Task: estimate the ML-r2SCAN meta-GGA result for Nb<sub>3</sub>GaCo<sub>4</sub> (Pmmm).
Answer: highest plasma frequency 3.20 eV

Task: estimate the ML-r2SCAN meta-GGA result for NbZn<sub>2</sub>Co<sub>2</sub>PtRh<sub>3</sub> (I4<sub>1</sub>md).
Answer: highest plasma frequency 3.33 eV

Q: What does ML-r2SCAN meta-GGA give for Ni<sub>8</sub>Zn (I4/mmm)?
A: The highest plasma frequency is 5.90 eV.

Q: What does ML-r2SCAN meta-GGA give for Pd<sub>4</sub>Au<sub>3</sub>Sb<sub>2</sub> (C2/m)?
A: The highest plasma frequency is 6.30 eV.

Task: estimate the ML-r2SCAN meta-GGA result for La4Mg9Ti4Ir3Pd2 (P21/m).
Answer: highest plasma frequency 2.75 eV

Q: What does ML-r2SCAN meta-GGA give for Ti15FeCu2SnS16 (Amm2)?
A: The highest plasma frequency is 2.30 eV.

Q: What does ML-r2SCAN meta-GGA give for BMgAl (Pnma)?
A: The highest plasma frequency is 5.42 eV.

Q: What does ML-r2SCAN meta-GGA give for Ba6Al8Sn3Pt4Au9 (P3m1)?
A: The highest plasma frequency is 4.20 eV.